Note: every value here is a machine-learned estimate of the named method's result; none was calculated or measured. Some random noise has been added.

Modelling an extra Ru atom between lattice sites at the interface of Si(100) with an overlayer of Eu (bcc) (remark: an idealized interface) with surrogate r2SCAN meta-GGA, one finds that the segregation energy per atom (most stable interface position minus a position inside the semiconductor) is -5.4 eV.
With exchange and correlation described by surrogate r2SCAN meta-GGA, the dopant segregation energy (best interface site relative to the semiconductor interior, negative if the interface is preferred) for Na (bcc) on Si(100) with a substitutional P atom at the interface (remark: an idealized interface) is -1.9 eV.
Modelling a substitutional As atom in the interfacial region of La/Ge(100) (remark: an idealized interface) with surrogate r2SCAN meta-GGA, one finds that the interfacial segregation energy (energy at the preferred interface site, taking the semiconductor interior as zero) is about -2.77 eV.
We consider SrGe on Si(110) with substitutional In on the Si site at the interface (remark: an idealized interface), for which the surrogate r2SCAN meta-GGA interface segregation energy (lowest-energy interface site minus semiconductor bulk site) is -1.6 eV.
We consider an interstitial O atom at the buried interface of Ni2B-covered Ge(111) (remark: an idealized interface), for which the surrogate r2SCAN meta-GGA interfacial dopant segregation energy is about -0.08 eV.
The surrogate r2SCAN meta-GGA prediction for the interface segregation energy (lowest-energy interface site minus semiconductor bulk site) of the B interstitial placed at the La (fcc)-on-Si(100) interface (remark: an idealized interface) is -3.72 eV.
The surrogate r2SCAN meta-GGA value of the best-site segregation energy for interstitial F at the La/Si(111) interface (remark: an idealized interface) is -4.03 eV.
The surrogate r2SCAN meta-GGA result for the best-site segregation energy of the amorphous TiO2/Ge(100) heterointerface hosting substitutional In (remark: an idealized interface; a learned potential made the glass) is about -0.64 eV.
With the surrogate r2SCAN meta-GGA functional, the interface segregation energy (lowest-energy interface site minus semiconductor bulk site) for B on a host lattice site at the interface that Si(111) forms with Ti3Rh5 (relaxed from COD 1523696) (remark: an idealized interface) works out to -0.7 eV.
The segregation energy for an extra Ni atom between lattice sites at the interface of Ge(110) with an overlayer of Nb3Ge (remark: an idealized interface), according to surrogate r2SCAN meta-GGA, is -2.6 eV.
Modelling a single N interstitial at the interface that Si(110) forms with Lu (hcp) (remark: an idealized interface) with surrogate r2SCAN meta-GGA, one finds that the segregation energy (negative when the best interface site is more stable than a site inside the semiconductor) is -3.92 eV.
